Approximate values from a learned model for real and hypothetical materials (not first-principles results)

[ML-r2SCAN+U shifted to the HSE06 gap] Mg2GaAsO6 (R3, #146): refractive index nc at 589 nm = 1.86